Estimates for ideal, clean interfaces

When Fm-3m LaMg3(111) on P63/mmc Os(0001) is calculated with ML-predicted r2SCAN+rVV10, the work of separation per unit area is 3.51 J m⁻².

When Er(0001) grown on Ru<sub>2</sub>Si(010) is calculated with ML-predicted r2SCAN+rVV10, the work of separation per unit area is 4.16 J m⁻².

We ran ML-predicted r2SCAN+rVV10 on Rh(001) on TiAl-ended Ti3AlC(001) (antiperovskite structure) (remark: this method has passed no lab check, and failed one on pairs that react) and found that its interface separation energy is 5.11 J m⁻².

When Y<sub>2</sub>BiO<sub>2</sub>(001) grown on PtSn<sub>2</sub>(110) is calculated with ML-predicted r2SCAN+rVV10, the work of separation per unit area is 2.26 J m⁻².

We ran ML-predicted r2SCAN+rVV10 on Pbcn FeAl3Si2(100) on C2/m AlNbO4(001) (remark: this method failed a lab check: work of separation) and found that its work of separation per unit area is 0.76 J m⁻².

When LaSeF(10-10) grown on MoO<sub>3</sub>(100) is calculated with ML-predicted r2SCAN+rVV10, the work of separation per unit area is 0.44 J m⁻².

When Ni<sub>3</sub>S<sub>2</sub>(10-11) grown on Cu<sub>3</sub>NbS<sub>4</sub>(100) is calculated with ML-predicted r2SCAN+rVV10 (remark: this method failed a lab check: work of separation), the work of separation per unit area is 1.18 J m⁻².

We ran ML-predicted r2SCAN+rVV10 on F-43m ZnSe(111)B on R-3m KHoS2(0001) and found that its work of separation per unit area is 0.78 J m⁻².

When NbAs(001) grown on TiTc(100) is calculated with ML-predicted r2SCAN+rVV10, the work of separation per unit area is 4.89 J m⁻².

When Fm-3m Ag(100) on Fd-3m Ti2C(100) is calculated with ML-predicted r2SCAN+rVV10, the work of separation per unit area is 2.13 J m⁻².

When LaSn<sub>3</sub>(100) grown on TiAlN<sub>2</sub>(001) [rock salt (100)] is calculated with ML-predicted r2SCAN+rVV10, the work of separation per unit area is 1.56 J m⁻².

When K(100) grown on Ba<sub>3</sub>GeO(010) is calculated with ML-predicted r2SCAN+rVV10 (remark: this method failed a lab check: work of separation), the work of separation per unit area is 0.47 J m⁻².

When Ag(111) grown on Co<sub>2</sub>MnSi(211) is calculated with ML-predicted r2SCAN+rVV10, the work of separation per unit area is 2.61 J m⁻².

We ran ML-predicted r2SCAN+rVV10 on Pm-3m ScRh3(110) on Fm-3m Ag(110) and found that its work of separation per unit area is 3.44 J m⁻².

We ran ML-predicted r2SCAN+rVV10 on SnO<sub>2</sub>(101) covered by Rh(001) (remark: this method failed a lab check: a work of adhesion's change between two substrates) and found that its interface separation energy is 2.36 J m⁻².

When α-cristobalite-type SiO<sub>2</sub>(001) covered by Hf(0001) is calculated with ML-predicted r2SCAN+rVV10 (remark: this method failed a lab check: a work of adhesion's change between two substrates), the interface separation energy is 3.09 J m⁻².

When GaAs(100) grown on BiOCl(001) is calculated with ML-predicted r2SCAN+rVV10, the work of separation per unit area is 0.45 J m⁻².

We ran ML-predicted r2SCAN+rVV10 on SrMg(110) grown on LuRh<sub>2</sub>(110) and found that its work of separation per unit area is 2.67 J m⁻².

When TaNi<sub>2</sub>(001) grown on TbHg(110) is calculated with ML-predicted r2SCAN+rVV10, the work of separation per unit area is 3.26 J m⁻².

We ran ML-predicted r2SCAN+rVV10 on NbRh<sub>3</sub>(100) grown on Ta<sub>2</sub>B(101) and found that its work of separation per unit area is 5.2 J m⁻².

When Co<sub>2</sub>FeAl(111) grown on Ta<sub>2</sub>N(0001) is calculated with ML-predicted r2SCAN+rVV10, the work of separation per unit area is 5.43 J m⁻².

We ran ML-predicted r2SCAN+rVV10 on TiAlN<sub>2</sub>(001) [rock salt (100)] grown on SnO<sub>2</sub>(110) (remark: this method failed a lab check: work of separation) and found that its work of separation per unit area is 2.55 J m⁻².

When YP(100) grown on LiF(100) is calculated with ML-predicted r2SCAN+rVV10 (remark: this method failed a lab check: work of separation), the work of separation per unit area is 0.47 J m⁻².

We ran ML-predicted r2SCAN+rVV10 on ScPt<sub>3</sub>(100) grown on NdCd(110) and found that its work of separation per unit area is 3.66 J m⁻².